A fitted model's guesses (not simulated directly)

When trigonal CsK2Sc(PO4)2 (P-3m1) is calculated with ML-r2SCAN+rVV10, the valence-band hole effective mass is 3.8 m0.

We ran ML-r2SCAN+U on monoclinic ordered Cs0.5K0.5Np2O7 (Pm) and found that its valence-band hole effective mass is 8.0 m0.

We ran ML-r2SCAN+rVV10, without spin-orbit coupling, averaged at 300 K, over all directions on orthorhombic MgBe4Se2Te3 (Imm2) and found that its average hole effective mass is 0.51 m0.

When monoclinic Cs2Mg3Br8 (C2/m) is calculated with ML-r2SCAN+rVV10, the valence-band hole effective mass is 4.5 m0.

We ran ML-r2SCAN+U on MnPtWO6 (P-31c) and found that its valence-band hole effective mass is 3.3 m0.

We ran ML-r2SCAN+rVV10 on triclinic Rb6Al2Ga3BSe12 (P-1) and found that its valence-band hole effective mass is 4.8 m0.

We ran ML-r²SCAN on Li6Mg11Cu2Ge2S16 (P-3m1) and found that its valence-band hole effective mass is 1.08 m0.

When Mn2GeS4 (Pnma) is calculated with ML-r²SCAN, the valence-band hole effective mass is 1.23 m0.

When triclinic Ge16IF31 (P1) is calculated with ML-r²SCAN, the valence-band hole effective mass is 7.1 m0.

When triclinic ordered SnSbBr0.75Cl0.25O2 (P-1) is calculated with ML-r²SCAN, the valence-band hole effective mass is 2.20 m0.

When rhombohedral Ba3Mn2TiO9 (R-3m) is calculated with ML-r2SCAN+U, the valence-band hole effective mass is 2.83 m0.

When monoclinic ordered Na0.5Li0.5Ga2CuO4 (Cc) is calculated with ML-r2SCAN, averaged at 300 K, over all directions, the average hole effective mass is 7.5 m0.

When trigonal NaLiCeCl6 (P-31c) is calculated with ML-r2SCAN+rVV10, the valence-band hole effective mass is 7.4 m0.

We ran ML-r2SCAN+U+rVV10 on trigonal Tl2MoBr6 (P3121) and found that its valence-band hole effective mass is 1.85 m0.

We ran ML-r2SCAN+rVV10 on triclinic Ag3RuBr4Cl2 (P-1) and found that its valence-band hole effective mass is 2.42 m0.

We ran ML-r2SCAN+rVV10 on Ba3CaTi4O12 (I4mm) and found that its valence-band hole effective mass is 1.65 m0.